Estimates only: a machine-learned model predicted what each named method would give, and no value below is a calculation or measurement. Some random noise has been added.

For titanium aluminide (101) on iridium oxide (100) with fluorine at 9.9 atoms per nm² trapped beneath the film (remark: not checked against measurements), we find the ML-DFT (r2SCAN) relaxed film-substrate work of separation to be 3.37 J m⁻².
In the case of one ruthenium atom in an interstitial position at the boundary between germanium(001) and a film of Y$_3$Si$_5$ (remark: an idealized interface), the interfacial segregation energy (energy at the preferred interface site, taking the semiconductor interior as zero) from ML-DFT (r2SCAN) is -3.6 eV.
When an extra sulfur atom between lattice sites at the Yb$_3$Ge$_5$/germanium(111) interface (remark: an idealized interface) is treated with ML-DFT (r2SCAN), the interface segregation energy (lowest-energy interface site minus semiconductor bulk site) is -4.0 eV.
Note that the ML-hybrid DFT (HSE06) total neutral-cluster binding energy for a vacancy whose nearest neighbours include one C and one Ga in diamond-cubic Ge (Fd3̄m) is 0.9 eV.
[ML-DFT (r2SCAN)] The segregation energy for a single scandium interstitial at the buried interface of zirconium digermanide-covered silicon(001) (remark: an idealized interface) is about -2.0 eV.
Method: ML-DFT (r2SCAN); property: segregation energy; structure: the Ru_i defect at the plane of contact between ZrW$_2$ and silicon(110) (remark: an idealized interface); value: -4.1 eV.
Here the binding energy of the added interstitial for the titanium interstitial added to a dopant-vacancy complex of composition MgV in germanium (remark: all defects neutral) is given by ML-hybrid DFT (HSE06) as 2.7 eV.
With exchange and correlation described by ML-r2SCAN+rVV10, the work of separation for titanium monosilicide (001) coated with tin(100), with oxygen at 4.2 atoms per nm² at the boundary (remark: this method has passed no lab check, and failed one on pairs that react) is 0.82 J m⁻².
The ML-hybrid DFT (HSE06) functional places the total neutral-cluster binding energy for a cluster of two Si and one As substituted next to a vacancy in germanium at 1.6 eV.
For scandium at the germanium position next to bismuth at the oxygen position in quartz-type germania, the binding energy (positive if they attract) (between neutral defects) expected from ML-hybrid DFT (HSE06) is 2.6 eV.
When Be on Ga's site next to interstitial Pd in zinc-blende GaSb (F-43m) is treated with ML-hybrid DFT (HSE06), the pair binding energy for neutral defects (isolated defects minus complex) is about 0.9 eV.
For copper(111) deposited over 7.1 atoms of titanium per square nanometre on molybdenum diboride (10$\bar{1}$4) (remark: this method has passed no lab check, and failed one on pairs that react), the relaxed work of separation (impurity left on the energetically preferred surface) expected from ML-r2SCAN+rVV10 is 3.1 J m⁻².
For a vacant site bordered by one Mg and two Te in substitutional positions in elemental silicon (Si) (remark: all defects neutral), the total binding energy expected from ML-hybrid DFT (HSE06) is about 7.99 eV.
Note that the ML-r2SCAN+rVV10 relaxed separation work for indium(101)/tungsten carbide-type tantalum nitride (10$\bar{1}$0) with nitrogen at 6.5 atoms per nm² between film and substrate (remark: this method has passed no lab check, and failed one on pairs that react) is about 1.33 J m⁻².
For a system consisting of the In_Si substitutional defect at the plane of contact between niobium digermanide and silicon(111) (remark: an idealized interface), the ML-DFT (r2SCAN) interface segregation energy (referenced to the dopant inside the semiconductor, negative if the best interface site attracts it) is -1.6 eV.
